About these data: all values are estimated by a machine-learned model of the named method and are neither calculated nor measured. Some random noise has been added.

Surrogate r2SCAN predicts the separation energy per unit area (after relaxation, impurity kept on the side that minimizes the energy) for an overlayer of Cu(111) on Y2O3(110) (bixbyite structure) with B at 1/3 monolayer coverage at the buried interface (remark: not checked against measurements) to be 2.1 J/m².
Density functional theory with surrogate r2SCAN+rVV10 puts the relaxed adhesion energy (work per area to split the interface, minimized over which surface keeps the impurity) for the Re(0001)/Si3N4(0001) (β-silicon nitride structure) interface with 8.0e14 C atoms per square centimetre (remark: this method failed its lab check) at about 3.2 J/m².
Surrogate r2SCAN relaxed separation work (lower of the values for leaving the impurity on the film or on the substrate) for the Sn(100)/KCl(001) (rock salt structure) interface after the addition of Zr at an areal density of 8.6 nm^-2 (remark: not checked against measurements): 0.1 J/m2.
We report the surrogate r2SCAN relaxed separation work for a film of Os(0001) on B-ended aluminium diboride-type ScB2(0001) with 10.0 atoms of Al per square nanometre at the interface (remark: not checked against measurements) as 3.96 J/m².
Method: surrogate r2SCAN; property: relaxed separation energy per unit area; structure: fluorite-type CaF2(111) coated with Os(0001), with a sheet density of 2.2e14 H atoms per cm² at the boundary (remark: not checked against measurements); value: 0.3 J/m2.
The interfacial work of separation for the K(110)-on-TaN-ended TaN(10-11) (tungsten carbide structure) interface carrying Mn impurities at 1.3e15 cm⁻² (remark: not checked against measurements), according to surrogate r2SCAN, is about 1.0 J/m2.
What does surrogate r2SCAN+rVV10 give for the relaxed interfacial work of separation of W(110) on N-ended TaN(10-12) (tungsten carbide structure) with N at an areal density of 10.5 nm^-2 trapped beneath the film (remark: this method has passed no lab check, and failed one on pairs that react)? 1.61 J/m².
We consider the Mo(110)/Sc2O3(110) (bixbyite structure) interface after the addition of Mg at an areal density of 10.3 nm^-2 (remark: not checked against measurements), for which the surrogate r2SCAN relaxed separation energy per unit area is about 1.1 J/m2.
In the surrogate r2SCAN description of RuAl(110) on orthorhombic perovskite-type YAlO3(100) with S at 7.9 atoms per nm² trapped beneath the film (remark: not checked against measurements), the film-substrate work of separation (including relaxation, with the impurity remaining on the surface where it is more stable) is 0.4 J/m2.
Modelling the Na(110)/TaN(001) (rock salt structure) interface with P at a dose of 5.2e14 cm^-2 (remark: not checked against measurements) with surrogate r2SCAN, one finds that the relaxed work of separation is about 0.67 J/m².
Estimated relaxed work of separation (cost per unit area of detaching the film, with the impurity on the more favourable face) for TiN(001) on B-ended MgB2(0001) (aluminium diboride structure) with F at a coverage of 1/4 ML between them (remark: not checked against measurements) (surrogate r2SCAN): 0.03 J/m².
Based on surrogate r2SCAN+rVV10, the work of separation (relaxed separated slabs minus the joined interface, per unit area, with the impurity on its preferred side) for Cr(110) on Ta-ended tungsten carbide-type TaN(0001) with N at 0.83 monolayer coverage trapped beneath the film (remark: this method has passed no lab check, and failed one on pairs that react) is estimated at 3.77 J/m².
